Crystal  Functional  Remark  Result
NiSi2 on AlGaSb2(110)  ML-r²SCAN  -  energy per unit interface area 0.83 J m-2
Ta(100)/CaCd2Sb2(0001) interface  ML-r2SCAN+rVV10 with HSE06 band edges  this method failed a lab check  Schottky barrier height for electrons 0.25 eV